* VGe3 (No. 63): ML-LDA shear modulus 87 GPa